Compound; Functional; Estimated band gap of the second layer [eV]
In0.0625Ga0.9375Sb/In0.6875Al0.25Ga0.0625As0.9375Sb0.0625 heterostructure on GaSb(110); ML-HSE06+SOC; 0.467